Calculated results with some random noise added

Compound, Symmetry, System, Functional, Remark, Result
ordered zinc-blende SiGe, No. 216, "interstitial magnesium diffusion, q=+2", approximate r2SCAN meta-GGA, -, barrier to long-range migration in three dimensions 0.88 eV
zinc-blende boron arsenide, No. 216, "interstitial carbon diffusion, q=0, unpaired electrons: 2", approximate r2SCAN meta-GGA, "If the spin changes on the way, to 0 unpaired electrons, the barrier in r2SCAN could be as low as 0.84 eV; If the spin changes on the way, to 0 unpaired electrons, the barrier in HSE06 could be as low as 0.78 eV", barrier to long-range migration in three dimensions 1.57 eV
α-quartz germanium dioxide, No. 152, "interstitial nitrogen diffusion, q=+3", approximate r2SCAN meta-GGA, -, E_m along [0 0 1] 1.29 eV
zircon-type hafnium silicate, No. 141, "interstitial gold diffusion, q=+1", approximate HSE06 hybrid DFT, -, E_m along [0 0 1] 0.15 eV
zinc-blende gallium phosphide, No. 216, "gallium-vacancy-assisted migration of gallium-site tin, q=-2", approximate HSE06 hybrid DFT, -, barrier to long-range migration in three dimensions 2.52 eV
3C-silicon carbide, No. 216, "interstitial gold diffusion, q=+1", approximate r2SCAN meta-GGA, -, barrier to long-range migration in three dimensions 2.03 eV
zinc-blende ZnS, No. 216, "interstitial sodium diffusion, q=+1", approximate r2SCAN meta-GGA, -, barrier to long-range migration in three dimensions 0.86 eV
TiO2, P42/mnm, "Ta migration by the vacancy mechanism, rutile, on Ti's site, paired with a vacancy of Ti, charge -3", approximate r2SCAN meta-GGA, -, E_m along [0 0 1] 2.27 eV
rock-salt titanium nitride, No. 225, titanium-vacancy-assisted migration of titanium-site ruthenium, approximate r2SCAN meta-GGA, "The lowest form has the vacancy as far from the guest as the definition allows, so they may repel, and be kept together only by the definition", barrier to long-range migration in three dimensions 3.5 eV
Sc2O3, Ia-3, "In migration by the interstitial mechanism, bixbyite, charge +1", approximate HSE06 hybrid DFT, -, barrier to long-range migration in three dimensions 1.57 eV
zinc-blende aluminum arsenide, No. 216, "interstitial ruthenium diffusion, q=+2", approximate r2SCAN meta-GGA, "At the highest saddle the closed shell isn't the lowest electronic state; If the spin changes on the way, to 2 unpaired electrons, the barrier in r2SCAN in the smaller cell could be as low as 2.23 eV; If the spin changes on the way, to 4 unpaired electrons, the barrier in r2SCAN could be as low as 2.14 eV; If the spin changes on the way, to 4 unpaired electrons, the barrier in HSE06 could be as low as 2.14 eV", barrier to long-range migration in three dimensions 2.11 eV
Si3N4, P63/m, "Br migration by the interstitial mechanism, β-phase, charge -1", approximate r2SCAN meta-GGA, -, E_m along [0 0 1] 0.36 eV
Al, Fm-3m, "Au migration by the vacancy mechanism, fcc, on Al's site, paired with a vacancy of Al", approximate r2SCAN meta-GGA, -, barrier to long-range migration in three dimensions 0.61 eV
bulk 2H-molybdenum disulfide, No. 194, "interstitial silicon diffusion, q=+2", approximate r2SCAN meta-GGA, -, migration barrier in the (0 0 1) plane 1.45 eV
diamond-cubic carbon, No. 227, "carbon-vacancy-assisted migration of carbon-site aluminum, q=-2, unpaired electrons: 1", approximate r2SCAN meta-GGA, The r2SCAN search in the smaller supercell gave a path whose top lies 0.2 eV above this path's highest saddle in that same cell, barrier to long-range migration in three dimensions 7.39 eV
rhombohedral lithium tantalate, No. 161, "interstitial molybdenum diffusion, q=+2, unpaired electrons: 2", approximate HSE06 hybrid DFT, -, barrier to long-range migration in three dimensions 2.2 eV
wurtzite beryllium oxide, No. 186, "interstitial boron diffusion, q=+3", approximate r2SCAN meta-GGA, "r2SCAN's barrier changed by +0.32 eV from the smaller supercell to the larger, so it may not be converged in the cell's size", barrier to long-range migration in three dimensions 1.47 eV
fcc gold, No. 225, interstitial carbon diffusion, approximate r2SCAN meta-GGA, -, barrier to long-range migration in three dimensions 0.2 eV
GaSb, F-43m, "F migration by the interstitial mechanism, zinc-blende, charge -1", approximate r2SCAN meta-GGA, -, barrier to long-range migration in three dimensions 0.47 eV
zinc-blende ZnSe, No. 216, "interstitial tungsten diffusion, q=+3, unpaired electrons: 3", approximate r2SCAN meta-GGA, -, barrier to long-range migration in three dimensions 1.6 eV
ordered ferroelectric HZO, No. 7, "interstitial gallium diffusion, q=+1", approximate HSE06 hybrid DFT, -, E_m along [1 0 0] 1.1 eV
wurtzite aluminum nitride, No. 186, "interstitial hafnium diffusion, q=+2", approximate r2SCAN meta-GGA, -, migration barrier in the (0 0 1) plane 2.38 eV
zinc-blende boron nitride, No. 216, "interstitial cobalt diffusion, q=0, unpaired electrons: 1", approximate r2SCAN meta-GGA, -, barrier to long-range migration in three dimensions 1.02 eV
diamond-cubic silicon, No. 227, "silicon-vacancy-assisted migration of silicon-site oxygen, q=0, unpaired electrons: 2", approximate HSE06 hybrid DFT, "If the spin changes on the way, to 0 unpaired electrons, the barrier in r2SCAN could be as low as 1.97 eV; If the spin changes on the way, to 0 unpaired electrons, the barrier in HSE06 could be as low as 2.16 eV; In r2SCAN, in the smaller cell, this record's own spin lies at only 1.89 eV at the highest saddle of the path with 0 unpaired electrons", barrier to long-range migration in three dimensions 2.51 eV
zircon-type ZrSiO4, No. 141, "interstitial palladium diffusion, q=0", approximate r2SCAN meta-GGA, -, E_m along [0 0 1] 0.13 eV
CoSi2, Fm-3m, "vanadium migration by the vacancy mechanism, fluorite-type, on Co's site, paired with a vacancy of Co", approximate r2SCAN meta-GGA, "The search reached its limit of time before it had tried every likely hop, so a lower path is likelier than usual", barrier to long-range migration in three dimensions 3.3 eV
polar orthorhombic hafnium oxide, No. 29, "interstitial tungsten diffusion, q=+6", approximate r2SCAN meta-GGA, -, E_m along [0 0 1] 2.53 eV
wurtzite zinc oxide, No. 186, "interstitial molybdenum diffusion, q=+3, unpaired electrons: 3", approximate HSE06 hybrid DFT, "In r2SCAN a form with the displaced host atom further from the guest, or the host further rearranged, lies up to 0.2 eV below the lowest compact form", migration barrier in the (0 0 1) plane 1.17 eV
ordered crystalline IGZO, No. 10, "interstitial iron diffusion, q=+3, unpaired electrons: 5", approximate r2SCAN meta-GGA, -, E_m along [0 1 0] 0.77 eV
hexagonal lanthanum oxide, No. 164, "interstitial manganese diffusion, q=+3, unpaired electrons: 4", approximate HSE06 hybrid DFT, "The lowest form's or the saddle's largest moves, in the smaller cell and then in HSE06, add up to over 0.8 Å, so HSE06's value is less sure", migration barrier in the (0 0 1) plane 1.14 eV
Cu2O, Pn-3m, "Be migration by the interstitial mechanism, cuprite, charge +2", approximate r2SCAN meta-GGA, "In r2SCAN a form with the displaced host atom further from the guest, or the host further rearranged, lies up to 0.1 eV below the lowest compact form; The lowest form's or the saddle's largest moves, in the smaller cell and then in HSE06, add up to over 0.8 Å, so HSE06's value is less sure", barrier to long-range migration in three dimensions 0.25 eV
rutile tin dioxide, No. 136, "interstitial molybdenum diffusion, q=+3, unpaired electrons: 3", approximate r2SCAN meta-GGA, "At the lowest form or the saddle a carrier is only weakly bound, and spreads over much of the supercell; If the spin changes on the way, to 1 unpaired electrons, the barrier in r2SCAN could be as low as 1.38 eV; If the spin changes on the way, to 1 unpaired electrons, the barrier in HSE06 could be as low as 1.51 eV", E_m along [1 0 0] 1.81 eV